Estimates for ideal, clean interfaces

With ML-estimated r²SCAN+rVV10, we obtain for P4_2/mmc PtS (110) grown on R-3 CaPdF6 (11-20) a work of separation of 0.91 J m-2.